Approximate values from a learned model (not first-principles results)

ML-DD-r2SCANH with spin-orbit coupling predicts that BiF7Sn in P21 has a bandgap difference (lowest direct − fundamental, DD-r2SCANH) of 0.038 eV.

ML-HSE gives Ru7NI12 in R-3 a clamped-ion polarisability of 81 Å³ per formula unit.

ML-r²SCAN gives Gd5La3O12 in I212121 (at 300 kelvin) a ρc_v of 2.12 MJ/(m³ K).

ML-r²SCAN gives TlCu4As3Pd5 in I4/mmm a ρ_0λ product of 15.8 ×10⁻¹⁶ Ω m².

ML-r²SCAN predicts that BeGeSi2As2 in Cmc21 (at 300 K) has a lattice thermal diffusivity (D_lat) of 35.8 mm²/s.

ML-r2SCAN+U predicts that FeMn2O9Sr2Y in P21/c has an effective electron mass in the c direction of 0.82 mₑ.

ML-r²SCAN gives B2GeSc5 in I4/mcm a width of the hyperbolic region of 0.000 eV.

ML-r²SCAN gives AuNb3Sn in C2/c a ρ_0λ product of 18.2 ×10⁻¹⁶ Ω m².

ML-r2SCAN with HSE06 band edges predicts that cadmium on the silver site (CdAg) in AgCd2GaS6 in I-42m (under the most favorable growth conditions for the defect) (remark: further charges may be stable) has a formation energy in the 0 charge state with the Fermi level at the valence band maximum of 1.17 eV.

ML-r2SCAN+U gives Ta6(Cr3O10)(Cr2O7)2 in P21/m a magnetic moment of 0.005 μB/atom.

ML-r2SCAN shifted to the HSE06 gap gives hexagonal GdH3O3 a birefringence at 589 nm of 0.0233.

ML-r²SCAN predicts that TaN4Fe5 in P-31c has an absorption cross section per unit volume of a small sphere in water from 700 to 1350 nm of 5.28 μm²/μm³.

ML-r²SCAN gives CuNiRh4 in F-43m a K/μ of 2.37.

ML-r²SCAN gives AsPSb2Zr4 in P-3m1 an elastic stiffness C12 of 74 GPa.

ML-r2SCAN+U predicts that FeCr2TiO6 in P1 has a maximum phonon wavenumber of 720 cm^-1.

ML-HSE predicts that KLaI4 in P2/m has an estimated minimum direct energy gap of 3.62 eV.

ML-r²SCAN gives Ba2Ag5PdS2F10 in Imm2 an optical reflectivity R at 633 nm of 14.0 %.

ML-r2SCAN+rVV10 predicts that BaPtSb in P-6m2 has an ε″ (interband, 3 eV) of 3.90.

ML-r2SCAN shifted to the HSE06 gap gives PdSe in P42/m an optical birefringence (λ → ∞) of 0.126.

ML-r²SCAN gives Cr4K2Se13 in Pc a K/μ of 1.84.

ML-r²SCAN gives Ge4Pd4ScTi2 in P-6 an electrical resistivity times electron mean free path (ρ·λ) for transport along the best axis of 23.6 ×10⁻¹⁶ Ω m².

ML-r²SCAN predicts that PtTiZr in P-3m1 has a ρλ along the worst axis of 23.5 ×10⁻¹⁶ Ω m².

ML-r2SCAN+rVV10 predicts that the (0 0 1) facet of BeLi2S4Sn in I-42m has an estimated surface bandgap E_g of 2.39 eV.

ML-r²SCAN predicts that AlCo4Cr in F-43m has an elastic stiffness C11 of 214 GPa.